Surrogate-model predictions

formula & functional & remark & work of separation [J/m²] \\
\hline
orthorhombic InI(010) with a cubic Rb2SnCl6(110) overlayer & ML-r²SCAN+rVV10 & - & 0.2 \\
P6/mmm YB2(10-11) on P-3m1 Nd2O3(0001) & ML-r²SCAN+rVV10 & this method failed a lab check: work of separation & 1.5 \\
hexagonal Ba4Ta2O9(0001) with a hcp Tl(0001) overlayer & ML-r²SCAN+rVV10 & this method failed a lab check: work of separation & 0.7 \\
I4122 CdAs2(110) on Pnma SnS(100) & ML-r²SCAN+rVV10 & - & 0.6 \\
hexagonal ZnO(0001)A with a hexagonal Ho(0001) overlayer & ML-r²SCAN+rVV10 & this method failed a lab check: work of separation & 4 \\
hexagonal LiPd(10-10) with a tetragonal Mo5Ge3(110) overlayer & ML-r²SCAN+rVV10 & - & 3.2 \\
rhombohedral RbTmO2(10-11) with a tetragonal InGaP2(112) [zincblende (110)] overlayer & ML-r²SCAN+rVV10 & - & 0.8 \\
rhombohedral Ba3Nb2O8(0001) with a cubic Co2MnSi(111) overlayer & ML-r²SCAN+rVV10 & this method failed a lab check: work of separation & 0.6 \\
cubic BP(111)B with a rhombohedral MgAl2Se4(0001) overlayer & ML-r²SCAN+rVV10 & - & 0.2 \\
orthorhombic V6Si5(010) with a hexagonal Mg(10-11) overlayer & ML-r²SCAN+rVV10 & - & 2.3 \\
xenotime TbPO4(100) with a L21 Co2FeAl(111) overlayer & ML-r²SCAN+rVV10 & this method failed a lab check: work of separation & 1.2 \\
tetragonal HfO2(001) with a rock-salt NdSb(100) overlayer & ML-r²SCAN+rVV10 & this method failed a lab check: work of separation & 0.9 \\
cubic Ca3SnO(110) with a layered antiperovskite Na4OI2(001) overlayer & ML-r²SCAN+rVV10 & - & 0.3 \\
Pm-3m LaCd(100) on Pm-3m TaIr3(111) & ML-r²SCAN+rVV10 & - & 3.5 \\
Fm-3m TiC(100) on F-43m ZnSe(110) & ML-r²SCAN+rVV10 & this method failed a lab check: work of separation & 0.5 \\
cubic Ag3PO4(100) with a β-KBiS2(10-14) overlayer & ML-r²SCAN+rVV10 & - & 0.8 \\